Machine-learning estimates, not calculations

N-terminated Ta2N (11−21) with a Zr (0001) overlayer | estimated r²SCAN+rVV10 (remark: this method has passed no lab check, and failed one on pairs that react) | ideal work of separation (W_sep): 4.3 J/m²
B32 LiGa (111) grown on cubic ZrO2 (111) | estimated r²SCAN+rVV10 (remark: this method failed a lab check: work of separation) | separation work: 0.8 J/m²
monoclinic CuAl (001) grown on orthorhombic FeB (001) | estimated r²SCAN+rVV10 | separation work: 3.2 J/m²
rhombohedral NiS (02-21) grown on tetragonal BaWO4 (001) | estimated r²SCAN+rVV10 (remark: this method failed a lab check: work of separation) | separation work: 0.4 J/m²
R-3m PtCoO2(01-12) on F-43m InP(110) | estimated r²SCAN+rVV10 (remark: this method failed a lab check: work of separation) | separation work: 1.5 J/m²
Pnnm PtGe2(010) on P63/mmc Os(10-11) | estimated r²SCAN+rVV10 | separation work: 3.7 J/m²
Pm-3m NdHg(100) on P-62m Pd2Ge(10-10) | estimated r²SCAN+rVV10 | separation work: 3.2 J/m²
body-centered cubic Ta (111) grown on cubic SrF2 (110) | estimated r²SCAN+rVV10 (remark: this method failed a lab check: work of separation) | separation work: 1.1 J/m²
cubic Laves phase LuIr2 (100) grown on tetragonal TaRu (110) | estimated r²SCAN+rVV10 | separation work: 4.9 J/m²
cubic Ba3SnO (111) grown on α-CaF2 (111) | estimated r²SCAN+rVV10 (remark: this method failed a lab check: work of separation) | separation work: 0.7 J/m²
hexagonal La (0001) grown on tetragonal TiGa3 (101) | estimated r²SCAN+rVV10 | separation work: 2.8 J/m²
I4/mmm Pt2Si(100) on I4/mmm WSi2(001) | estimated r²SCAN+rVV10 | separation work: 3.1 J/m²
body-centered cubic Nb (110) grown on cubic LaSe (100) | estimated r²SCAN+rVV10 | separation work: 1.9 J/m²
Pnma YAlO3(001) on Fm-3m PbSe(110) | estimated r²SCAN+rVV10 | separation work: 0.8 J/m²
cubic ScPdSb (110) grown on tetragonal AuI (001) | estimated r²SCAN+rVV10 | separation work: 0.7 J/m²
trigonal Sb2Te (0001) grown on cubic V3Ge (111) | estimated r²SCAN+rVV10 | separation work: 2.5 J/m²